# Learned estimates of DFT results

Ca4Y6PdRu2Pt4 (P4/nmm) by ML-DFT (r2SCAN) => ΔH_f -0.82 eV atom⁻¹